Surrogate-model predictions for known or invented materials (not calculations).

With ML-r²SCAN, we obtain for Al₄AuSr₂Si₃ (No. 115) a bare plasma frequency ω_pl of 4.26 eV.
Calculations on ScBiSe₂ (No. 166) with ML-r2SCAN+rVV10 yield a bare plasma frequency ω_pl of 4.22 eV.